# ML estimates (not calculations)

compound	space group	functional	plasma frequency [eV]
Cu$_{29}$PdRh$_{7}$Sr$_{15}$Zn$_{21}$	P-4m2, #115	ML-r2SCAN meta-GGA	3.35